These calculated values have been blurred a little, so none is exact

hafnon, HfSiO4, fluorine replacing an oxygen atom paired with a V_Hf vacancy by approximate HSE06 => binding energy, neutral complex from neutral partners 5.48 eV
bulk hexagonal BN, B_N-Mg_B pair by approximate HSE06 (remark: B_N(+1) may not be converged) => binding energy (positive if they attract) (B_N(+1) + Mg_B(+1) → B_N–Mg_B(+2)) 6.36 eV
ZnTe in F-43m, interstitial La diffusion, zinc-blende, charge +3 by approximate r2SCAN (remark: The r2SCAN search in the smaller supercell gave a path whose top lies 0.3 eV above this path's highest saddle in that same cell) => migration barrier (in all three dimensions) 1.3 eV
monoclinic ZrO2, first-neighbour pair formed by a single O vacancy and the Zr vacancy by approximate HSE06 (remark: v_Zr can rearrange into a lower defect) => binding energy associated with v_O(+2) + v_Zr(-4) → v_O–v_Zr(-2) 3.15 eV